Surrogate-model predictions

Pm-3m Fe4N(100) on P63/mmc Ti(0001) was studied in estimated r2SCAN+rVV10, where its work of separation W_sep equals 4.74 J m-2.

Within estimated r2SCAN+rVV10, Fddd TiSi2(111) on Cmcm YGe(111) is found to have a work of separation W_sep of 2.03 J m-2.

a tungsten disilicide (110) [I4/mmm]/manganese phosphorus trisulfide (001) [C2/m] junction was studied in estimated r2SCAN+rVV10 (remark: this method failed a lab check: work of separation), where its work of separation W_sep equals 0.79 J m-2.

a Ru2B3(10-11) [P63/mmc]/platinum silicide (011) [Pnma] junction was studied in estimated r2SCAN+rVV10, where its work of separation W_sep equals 3.06 J m-2.

Im-3m Na(100) on Pm-3m NdB6(111) was studied in estimated r2SCAN+rVV10, where its work of separation W_sep equals 0.82 J m-2.

Within estimated r2SCAN+rVV10, the zirconium nitride (001)–aluminum(001) interface (remark: this method has passed no lab check, and failed one on pairs that react) is found to have a work of separation W_sep of 1.84 J m-2.

Within estimated r2SCAN+rVV10, a cobalt(110) [Fm-3m]/titanium(10-10) [P63/mmc] junction is found to have a work of separation W_sep of 5.39 J m-2.

Im-3m Li(110) on I-42d ZnSnP2(110) was studied in estimated r2SCAN+rVV10 (remark: this method failed a lab check: work of separation), where its work of separation W_sep equals 1.84 J m-2.